At the ML-r²SCAN+rVV10 with HSE06 band edges level, copper gallium sulfide (101) with a cubic lanthanum aluminate (110) overlayer shows a valence band offset E$_v$(LaAlO$_3$) − E$_v$(CuGaS$_2$) of -2.47 eV.
According to ML-r²SCAN+rVV10, monoclinic Ba$_2$AmS$_6$ in P2/c has an effective mass of electrons of 7.0 m0.
At the ML-r²SCAN with HSE06 band edges level, interstitial H in Ir2S3 in Pbcn (remark: further charges may be stable) shows an E(+/0) - E$_{VBM}$ of 1.40 eV.
According to an ML model of a dielectric-dependent hybrid+SOC, a CaSn$_{0.5}$Ti$_{0.5}$O$_3$/K$_{0.5}$Na$_{0.5}$SbO$_3$ heterostructure on GdScO$_3$(001) (remark: this method failed a lab check) has a valence band offset E$_v$(CaSn$_{0.5}$Ti$_{0.5}$O$_3$) − E$_v$(K$_{0.5}$Na$_{0.5}$SbO$_3$) of 0.20 eV.
According to ML-r²SCAN, tetragonal Pb$_3$HfO$_8$ in P-42$_1$m has a high-frequency dielectric constant ε$_∞$ (r2SCAN) of 6.11.
At the ML model of a dielectric-dependent hybrid+SOC level, β-Al1.5In0.25Ga0.25O3/β-Al0.75In0.25GaO3 on β-Al0.25Ga1.75O3(−201) (remark: this method failed a lab check) shows a valence band offset E$_v$(β-Al$_{1.5}$In$_{0.25}$Ga$_{0.25}$O$_3$) − E$_v$(β-Al$_{0.75}$In$_{0.25}$GaO$_3$) of -0.24 eV.
According to ML-r²SCAN+rVV10, a film of barium metaniobate (001) on bcc tungsten(100), lattice match 2 (remark: this method failed a lab check) has a work of interfacial separation of 2.48 J/m2.
According to ML-r²SCAN, a crystalline HfMgN$_2$ gate on a-HfO$_2$ (remark: a learned potential made the glass) has a rigid work of separation of 2.45 J/m2.
At the ML-r²SCAN level, a (01-12)-oriented surface of rhombohedral ordered Sc$_{0.5}$In$_{0.5}$N in R-3m (from the bulk band edges) shows an ionisation energy of 4.60 eV.
According to ML-r²SCAN, triclinic Lu$_8$Hf$_6$O$_{23}$ in P1 has a high-frequency dielectric constant ε$_∞$ (r2SCAN) of 4.51.
At the ML-HSE06+SOC level, Al0.375Ga0.625As0.5P0.5/Si on Si(110) (remark: this method failed a lab check) shows a valence band offset E$_v$(Al$_{0.375}$Ga$_{0.625}$As$_{0.5}$P$_{0.5}$) − E$_v$(Si) of 0.01 eV.
According to ML-r²SCAN+rVV10, a film of Ti$_3$AlN(100) on magnesium antimonide (0001) (remark: this method failed a lab check) has a work of interfacial separation of 1.63 J/m2.